Rough figures, taken from calculations and perturbed at random

Within approximate HSE06, a W atom occupying a Hf lattice site adjacent to the O vacancy in monoclinic ordered Hf0.5Zr0.5O2 [Pc, no. 7] (alloy in an ordered configuration) is found to have a binding energy (positive if they attract) (W_Hf(0) + v_O(0) → W_Hf–v_O(0)) of 0.8 eV.

Within approximate HSE06, a Ge atom occupying an Al lattice site adjacent to a Zn atom occupying an Al lattice site in corundum (alumina) is found to have a binding energy (positive if they attract) (between neutral defects) of 5.87 eV.

A B atom occupying a C lattice site adjacent to the Si vacancy in 4H-silicon carbide was studied in approximate HSE06 (remark: B_C–v_Si(0) can rearrange into a lower defect; B_C–v_Si can rearrange into a lower defect; v_Si can rearrange into a lower defect), where its binding energy (positive if they attract) (B_C(0) + v_Si(0) → B_C–v_Si(0)) equals 1.55 eV.

Within approximate HSE06, migration of the W interstitial in ordered zincblende In0.5Ga0.5As (q = +2, unpaired electrons: 2) (remark: The search reached its limit of time before it had tried every likely hop, so a lower path is likelier than usual; If the spin changes on the way, to 4 unpaired electrons, the barrier in HSE06 could be as low as 0.90 eV) is found to have a migration barrier (within the (0 0 1) plane) of 1.07 eV.

N on O's site next to a vacancy of La in hexagonal La2O3 [P-3m1] was studied in approximate HSE06 (remark: N_O–v_La(+4) may not be converged; N_O(+4) may not be converged; the host may rearrange around v_La(0)), where its binding energy (positive if they attract) (N_O(+4) + v_La(0) → N_O–v_La(+4)) equals 5.21 eV.

Within approximate r2SCAN, Fe migration by the interstitial mechanism in ZrSiO4 [I41/amd] (zircon-type, charge +3, unpaired electrons: 5) is found to have a migration barrier (along [0 0 1]) of 0.06 eV.

A B atom occupying a Ga lattice site adjacent to a Be atom occupying a Ga lattice site in hexagonal gallium nitride was studied in approximate HSE06, where its binding energy (positive if they attract) (Fermi level at the conduction band's bottom) equals -0.17 eV.

A vacancy of Ge next to a vacancy of Si in zinc-blende SiGe [F-43m] (an ordered alloy) was studied in approximate HSE06 (remark: v_Ge–v_Si can rearrange into a lower defect), where its transition level above valence band (-1/-2) equals 1.1 eV.

A F atom occupying an O lattice site adjacent to an interstitial H atom in hafnon (hafnium silicate) was studied in approximate HSE06, where its binding energy (positive if they attract) (Fermi level at mid-gap) equals -0.65 eV.

Within approximate HSE06, In migration by the interstitial mechanism in ZnTe [F-43m] (zinc-blende, charge +1) (remark: The lowest form's or the saddle's largest moves, in the smaller cell and then in HSE06, add up to over 0.8 Å, so HSE06's value is less sure) is found to have a migration barrier (in all three dimensions) of 0.74 eV.

Migration of the Br interstitial in rhombohedral yttrium oxyfluoride (q = +1) was studied in approximate HSE06, where its migration barrier (in all three dimensions) equals 2.52 eV.

A B atom occupying a Si lattice site adjacent to a Hf atom occupying a Si lattice site in quartz (silica) [P3221, no. 154] was studied in approximate HSE06, where its binding energy (positive if they attract) (B_Si(0) + Hf_Si(0) → B_Si–Hf_Si(0)) equals 0.42 eV.

Within approximate r2SCAN, migration of the Mg interstitial in monoclinic hafnium oxide (q = +2) is found to have a migration barrier (within the (-1 0 2) plane) of 2.89 eV.

Within approximate r2SCAN, migration of the C interstitial in orthorhombic yttrium fluoride (q = -2, unpaired electrons: 2) is found to have a migration barrier (along [0 0 1]) of 0.83 eV.

A Si atom occupying a Ga lattice site adjacent to a Sn atom occupying an In lattice site in monoclinic IGZO [P2/m, no. 10] (alloy in an ordered configuration) was studied in approximate HSE06, where its binding energy (positive if they attract) (Fermi level at the conduction band's bottom) equals -0.47 eV.

Within approximate HSE06, the O vacancy adjacent to an interstitial H atom in β-gallium oxide is found to have a binding energy (positive if they attract) (v_O(+2) + H_i(+1) → v_O–H_i(+3)) of -0.36 eV.

An O interstitial adjacent to an O interstitial in m-zirconia was studied in approximate HSE06 (remark: O_i–O_i(0) is lower with its parts further apart), where its binding energy (positive if they attract) (O_i(0) + O_i(0) → O_i–O_i(0)) equals -0.27 eV.

Within approximate HSE06, a P atom occupying a Ge lattice site adjacent to an Y atom occupying a Ge lattice site in quartz-type germanium dioxide (remark: Y_Ge can rearrange into a lower defect) is found to have a binding energy (positive if they attract) (P_Ge(+1) + Y_Ge(-1) → P_Ge–Y_Ge(0)) of 1.11 eV.

A Cu atom occupying a Ga lattice site adjacent to a S atom occupying an As lattice site in zincblende gallium arsenide was studied in approximate HSE06, where its binding energy (positive if they attract) (Cu_Ga(-1) + S_As(+1) → Cu_Ga–S_As(0)) equals 1.09 eV.

Within approximate HSE06, a Mg atom occupying an In lattice site adjacent to a Si atom occupying an In lattice site in cubic indium phosphide [F-43m, no. 216] is found to have a binding energy (positive if they attract) (between neutral defects) of 1.81 eV.

Within approximate HSE06, a B atom occupying a Si lattice site adjacent to a C atom occupying a Si lattice site in β-silicon nitride [P63/m, no. 176] is found to have a binding energy (positive if they attract) (between neutral defects) of 0.35 eV.

Within approximate HSE06, a Ga atom occupying a Mg lattice site adjacent to a Ga atom occupying a Mg lattice site in rocksalt magnesium oxide is found to have a binding energy (positive if they attract) (Ga_Mg(-1) + Ga_Mg(+1) → Ga_Mg–Ga_Mg(0)) of 0.85 eV.

Ga on Al's site next to S on N's site in wurtzite AlN [P63mc] was studied in approximate HSE06, where its binding energy (positive if they attract) (between neutral defects) equals 0.09 eV.

An O atom occupying an As lattice site adjacent to a Te atom occupying an As lattice site in zincblende aluminum arsenide was studied in approximate HSE06, where its binding energy (positive if they attract) (O_As(+1) + Te_As(+1) → O_As–Te_As(+2)) equals -0.36 eV.

Within approximate HSE06, a F atom occupying an O lattice site adjacent to a Sb atom occupying a Sn lattice site in cassiterite (tin dioxide) (remark: at or just beyond a band edge in HSE06) is found to have a transition level below conduction band (+2/0) of -0.03 eV.

Within approximate HSE06, Sn on a lattice site adjacent to an interstitial Co atom in diamond cubic silicon is found to have a binding energy (positive if they attract) (Fermi level at mid-gap) of 0.74 eV.

Within approximate HSE06, a Na atom occupying a Ca lattice site adjacent to an O atom occupying a F lattice site in cubic calcium fluoride [Fm-3m, no. 225] is found to have a binding energy (positive if they attract) (Na_Ca(-1) + O_F(0) → Na_Ca–O_F(-1)) of 0.18 eV.

Migration of the Cr interstitial in bulk 2H-molybdenum disulfide (q = +1, unpaired electrons: 5) was studied in approximate HSE06, where its migration barrier (within the (0 0 1) plane) equals 0.59 eV.

Within approximate HSE06, a N atom occupying a S lattice site adjacent to a Ta atom occupying a W lattice site in 2H-tungsten disulfide [P63/mmc, no. 194] is found to have a binding energy (positive if they attract) (N_S(-1) + Ta_W(-1) → N_S–Ta_W(-2)) of -0.2 eV.

A Na atom occupying a Sr lattice site adjacent to the Sr vacancy in antiferrodistortive strontium titanate was studied in approximate HSE06 (remark: sensitive to the host's soft mode; the perfect host can distort, which the reference lacks; the host may rearrange around Na_Sr–v_Sr(0)), where its transition level above valence band (0/-3) equals 0.81 eV.

Within approximate r2SCAN, migration of the Ga interstitial in rhombohedral lanthanum aluminate (q = +3) is found to have a migration barrier (along [1 2 -1]) of 0.35 eV.

Within approximate HSE06, a Mg atom occupying a Zn lattice site adjacent to an interstitial Li atom in wurtzite zinc oxide is found to have a binding energy (positive if they attract) (between neutral defects) of 0.15 eV.